Estimates, from a fitted model

Columns: ML-estimated specific resistance [μΩ cm]; ML-estimated formation enthalpy [eV/atom]; ML-estimated thermal conductivity λ [W/(m K)]; ML-estimated bulk modulus B [GPa]
B2 Nd1 Ni2 O1 = 46, -1.2, 20, 180
Bi2 Eu1 = 100, -0.75, 8, 43
In7 Ir3 = 65, -0.28, 13, 120
Co2 Ga9 Ni1 (space group P6/mmm) = 52, -0.31, 16, 110
Pd₀.₀₈Au₁.₉₂Pb₀.₉₅₁ = 41, -0.04, 18, 100
Co1 Nb2 Ni1 = 50, -0.20, 19, 200
Sr1 Y1 = 46, 0.00, 18, 22
ZrN₀.₈₀₉₆Sb₀.₀₇₀₄ = 69, -1.8, 17, 200
Cu1 In12 = 16, -0.03, 47, 44
Fe1 In1 = 110, 0.02, 10, 80
Co1 Pt1 Si1 = 130, -0.55, 5.1, 230
Pb2 Pr1 Ru2 = 60, -0.25, 15, 100
VSiAs = 160, -0.47, 10, 140
C1 Ce1 Cu2 In1 = 65, -0.28, 4.0, 100
In8 S1 Sr2 = 41, -0.51, 19, 43
B2 C1 Dy1 Rh2 = 59, -0.62, 21, 200
As12 Ta1 = 120, -0.11, 3.3, 50
Y3CuB7 = 46, -0.63, 25, 150
Ir₀.₉₉Ni₀.₀₁ = 5.8, 0.02, 140, 350
Ce₃In₀.₆Sc₀.₄O₀.₈₇ = 100, -1.3, 2.3, 61
Sr2Fe6C5 = 140, -0.05, 5.7, 120
RuO3 = 120, -0.8, 10, 90
Ni₃.₄₃Ge₀.₅₇ = 30, -0.17, 28, 190
CuV1.94Cr0.06S4 = 683, -0.9, 1.8, 110